Provenance: each value below was estimated by a machine-learned model emulating the named method, and none was calculated or measured. Some random noise has been added.

The short answer is that the surrogate DFT-r2SCAN energy of segregation (dopant at the optimal interface site minus dopant in the semiconductor) for the Ni_i defect where ScSb (relaxed from COD 1527139) meets Si(100) (remark: an idealized interface) is -2.1 eV.
The surrogate DFT-HSE06 complex binding energy (positive if bound) for neutral defects for the P-Ta pair (P(S)–Ta(Zn)) in cubic zinc sulfide is about 4.10 eV.
In the case of interstitial H next to interstitial Ni in diamond cubic Si (Fd-3m), the association energy for neutral pair from neutral constituents (energy released on pairing) from surrogate DFT-HSE06 is 1.3 eV.
The value we adopt for the surrogate DFT-HSE06 stepwise interstitial binding energy of an interstitial O atom attached to a vacancy whose nearest neighbours include four Al in diamond-cubic Ge (Fd-3m) (remark: all defects neutral) is 4.9 eV.
Estimated relaxed interfacial work of separation for Ru(0001)/Si-terminated La2SiO5(010) with Mg at 11.3 atoms per nm² between film and substrate (remark: not checked against measurements) (surrogate DFT-r2SCAN): 0.8 J m-2.
For the Fe$_{\mathrm{i}}$–Re$_{\mathrm{In}}$ complex in InGaZnO$_4$ (indium gallium zinc oxide) (P2/m, #10, atomically ordered alloy), the binding energy (positive if they attract) (between neutral defects) at the surrogate DFT-HSE06 level of theory is 0.9 eV.
Using surrogate DFT-HSE06, we find that the binding energy E_b for neutral defects (positive if bound) for a sulfur–nickel defect pair (S_Si–Ni_Si) in Si is about 2.16 eV.
